Estimated by a model fitted to DFT

## antiferrodistortive SrTiO3, Mg atom occupying a Ti site paired with substitutional Sc on the Ti sublattice
ML-predicted HSE06 results
reaction energy gain for Mg_Ti(-2) + Sc_Ti(-1) → Mg_Ti–Sc_Ti(-3): -0.26 eV

## diamond (C), nearest-neighbor pair of a Sn_C substitution and Cr substituting for C
ML-estimated HSE06 results
remark: shallow levels aren't counted
0/-1 thermodynamic level (from VBM): 4.08 eV

## GaP (F-43m), diffusing Cd interstitials with charge +2, zinc-blende
ML-estimated HSE06 results
hopping barrier for long-range diffusion: 0.69 eV

## MoS2, Ru interstitial in charge state +2, bulk 2H
ML-estimated r2SCAN results
energy barrier for diffusion (excluding formation): 1.42 eV

## zincite (ZnO), La on the Zn site next to a Li_i interstitial
estimated HSE06 results
binding energy in the neutral charge state: -0.37 eV

## polar orthorhombic HfO2, Te on O's site next to interstitial Li
estimated HSE06 results
remark: shallow levels aren't counted
energy of the +3/+1 transition above the valence band top: 1.82 eV

## 4H-silicon carbide (P63mc), vanadium incorporated on the carbon sublattice adjacent to tin incorporated on the silicon sublattice
surrogate HSE06 results
binding energy (positive if they attract) (Sn_Si(0) + vanadium_C(0) → Sn_Si–vanadium_C(0)): 0.31 eV

## monoclinic Ga2O3, one C atom in place of a host Ga atom with substitutional As on the Ga site as its nearest neighbour
ML-estimated HSE06 results
remark: shallow levels aren't counted
distance of the +3/+1 level below the conduction band: 1.72 eV

## diamond-cubic Ge, complex of interstitial Li and a Li interstitial
estimated HSE06 results
energy lowering upon pairing, Li_i(+1) + Li_i(+1) + 2 e⁻ → Li_i–Li_i(0): 0 eV

## hafnon, HfSiO4, C on O's site next to Si on Hf's site
surrogate HSE06 results
remark: shallow levels aren't counted
-2/-3 charge-state transition energy above the VBM: 6.34 eV

## rutile SnO2 (P42/mnm), S at a site normally held by O and Nb substituting for Sn on neighbouring sites
ML-HSE06 results
complex binding energy for total charge +1: -0.02 eV

## BN, 0 state of interstitial Ru atoms, hexagonal
estimated HSE06 results
migration energy: 0.42 eV

## bixbyite In2O3, Al_In-Si_O complex
surrogate HSE06 results
neutral complex dissociation energy: 0.64 eV

## alpha-quartz SiO2, C-on-O substitution next to Cd at a site normally held by Si
surrogate HSE06 results
remark: shallow levels aren't counted
transition level above valence band (-1/-2): 5.63 eV

## In0.5Ga0.5As, with In and Ga in alternate (001) planes (the real alloy is mostly random), interstitial Co as a nearest neighbour of a vacancy left by a missing Ga atom
estimated HSE06 results
remark: shallow levels aren't counted
0/-1 thermodynamic level (from VBM): 0.15 eV

## zinc-blende InP (F-43m), yttrium on the indium site paired with an extra, interstitial lithium atom
ML-predicted HSE06 results
binding energy (positive if they attract) (Y_In(0) + Li_i(+1) → Y_In–Li_i(+1)): 0.06 eV